Machine-learning estimates, not calculations

estimated HSE06 hybrid DFT predicts that a defect pair of Mg on the Zr site and W on the Hf site in hafnium zirconate (space group Pc) (an ordered alloy) (remark: shallow levels aren't counted) has a transition level (+2/0) above Ev of 0.82 eV.
ML-estimated HSE06 hybrid DFT predicts that a defect pair of S on the N site and the H interstitial in β-trisilicon tetranitride (space group P6_3/m) (remark: shallow levels aren't counted) has a transition level (0/-2) above Ev of 5.2 eV.
estimated HSE06 hybrid DFT predicts that a defect pair of Nb on the Zr site and Ta on the Zr site in baddeleyite (zirconium oxide) (remark: shallow levels aren't counted) has a double donor level (+2/+1) above Ev of 3.63 eV.
estimated HSE06 hybrid DFT gives a defect pair of the Cl interstitial and the Cr interstitial in wurtzite aluminium nitride (remark: shallow levels aren't counted) an acceptor level (0/-1) above Ev of 4.37 eV.
surrogate HSE06 hybrid DFT gives a defect pair of the C interstitial and the Na interstitial in m-hafnium dioxide (remark: shallow levels aren't counted) a double acceptor level (-1/-2) above Ev of 4.99 eV.
estimated HSE06 hybrid DFT gives a defect pair of Li on the Ga site and W on the Ga site in α-gallium(III) nitride (remark: shallow levels aren't counted) an acceptor level (0/-1) above Ev of 2.8 eV.
ML-estimated HSE06 hybrid DFT gives a defect pair of Y on the Al site and the H interstitial in α-aluminium oxide (remark: shallow levels aren't counted) a transition level (+1/-1) above Ev of 5.42 eV.
ML-predicted HSE06 hybrid DFT predicts that Ge on In's site next to N on P's site in zinc-blende InP (space group F-43m) (remark: shallow levels aren't counted) has an acceptor level (0/-1) above Ev of 1.35 eV.
ML-estimated HSE06 hybrid DFT predicts that Cu on In's site next to La on In's site in bixbyite In2O3 (space group Ia-3) (remark: shallow levels aren't counted) has an acceptor level (0/-1) above Ev of 1.38 eV.
ML-HSE06 hybrid DFT gives a defect pair of Li on the W site and Mo on the W site in 2H-tungsten disulphide (remark: shallow levels aren't counted) an acceptor level (0/-1) above Ev of 0.24 eV.
ML-HSE06 hybrid DFT gives a defect pair of a substitutional As atom and the Li interstitial in diamond-cubic germanium (space group Fd-3m) (remark: shallow levels aren't counted) a transition level (+2/0) above Ev of 0.56 eV.
estimated HSE06 hybrid DFT predicts that a defect pair of W on the Hf site and the vanadium interstitial in hafnon (hafnium orthosilicate) (remark: shallow levels aren't counted) has a transition level (-3/-4) above Ev of 6.97 eV.
ML-estimated HSE06 hybrid DFT gives a defect pair of In on the W site and Ti on the W site in 2H-tungsten(IV) selenide (space group P6_3/mmc) (remark: shallow levels aren't counted) an acceptor level (0/-1) above Ev of 0.27 eV.
ML-HSE06 hybrid DFT predicts that a defect pair of N on the O site and the F interstitial in wurtzite zinc(II) oxide (remark: shallow levels aren't counted) has a double donor level (+2/+1) above Ev of 0.79 eV.
ML-estimated HSE06 hybrid DFT gives a defect pair of Ga on the Si site and Ni on the C site in 4H-carborundum (remark: shallow levels aren't counted) a donor level (+1/0) above Ev of 1.18 eV.
ML-estimated HSE06 hybrid DFT gives a defect pair of As on the Zn site and Sc on the Ga site in indium gallium zinc oxide (space group P2/m) (an ordered alloy) (remark: shallow levels aren't counted) a double donor level (+2/+1) above Ev of 1.79 eV.
ML-estimated HSE06 hybrid DFT predicts that a defect pair of a substitutional Na atom and the H interstitial in elemental silicon-I (remark: shallow levels aren't counted) has a donor level (+1/0) above Ev of 0.17 eV.
ML-HSE06 hybrid DFT gives a defect pair of C on the O site and Na on the Ti site in rutile titania (space group P4_2/mnm) (remark: shallow levels aren't counted) a double acceptor level (-1/-2) above Ev of 2.87 eV.
ML-HSE06 hybrid DFT gives a defect pair of As on the O site and Be on the Si site in sinoite (disilicon dinitride oxide) (remark: shallow levels aren't counted) a double acceptor level (-1/-2) above Ev of 3.54 eV.
ML-HSE06 hybrid DFT gives Y on Si's site next to interstitial N in α-quartz SiO2 (space group P3221) (remark: shallow levels aren't counted) a double acceptor level (-1/-2) above Ev of 5.36 eV.
surrogate HSE06 hybrid DFT predicts that a defect pair of Cu on the La site and I on the O site in A-type lanthanum(III) oxide (remark: shallow levels aren't counted) has a transition level (-1/-3) above Ev of 4.86 eV.
ML-estimated HSE06 hybrid DFT predicts that a defect pair of P on the Sn site and an O vacancy in tetragonal stannous oxide (remark: shallow levels aren't counted) has a transition level (+3/+1) above Ev of 0.13 eV.
ML-HSE06 hybrid DFT predicts that a defect pair of a substitutional Sn atom and the Fe interstitial in carbon (space group Fd-3m) (remark: shallow levels aren't counted) has a double donor level (+2/+1) above Ev of 1.04 eV.
estimated HSE06 hybrid DFT predicts that a defect pair of Cu on the Ge site and Pd on the Ge site in zincblende SiGe (an ordered alloy) (remark: shallow levels aren't counted) has a double acceptor level (-1/-2) above Ev of 0.72 eV.